Approximate values: calculated results with some random noise added.

In the approximate HSE06 hybrid DFT description of Se on P's site next to a vacancy of In in zinc-blende InP (F-43m) (remark: Se_P–v_In can rearrange into a lower defect; v_In(0) can rearrange into a lower defect; the host may rearrange around v_In(0); v_In can rearrange into a lower defect), the binding energy of the complex (neutral defects, isolated defects minus complex) is about 1.93 eV.
The conduction band step from Na2HgO2 to NaF that approximate r²SCAN+rVV10 with HSE06 band edges assigns to NaF(100)/Na2HgO2(110) is about 3.00 eV.
If approximate r²SCAN with HSE06 band edges is used for Eu on AlGaSb2(110) (remark: this method failed a lab check: a barrier's change between two contacts on one III–V crystal; this method failed a lab check: a barrier's change between two nitrides or other such compounds on Si or Ge), the resulting p-type SBH is about 0.73 eV.
We report the approximate r2SCAN meta-GGA Gibbs free energy of grain boundary segregation for F in Cu at 450 K as -1.0 eV.
For Se for Si in the film (site 1, with 3 Ge and 1 Si as neighbours) at a contact of amorphous Ti0.50(Si,Ge)0.50 on Si0.5Ge0.5, wide sample 1, we find the approximate HSE06 + SOC change in n-type Schottky barrier height to be about -0.26 eV.
For silicon contacted by amorphous Ti0.50Si0.50 (sample 23) with S in place of Si at site 1 of plane 2 (4 neighboring Si atoms), we find the approximate HSE06 + SOC E_seg relative to the bulk to be about -0.94 eV.
Property: (-3/-2) triple acceptor level above the valence band; system: a nitrogen atom occupying an oxygen lattice site next to a silicon antisite on the hafnium site in zircon-type HfSiO4; approximate HSE06 hybrid DFT value: 5.6 eV.
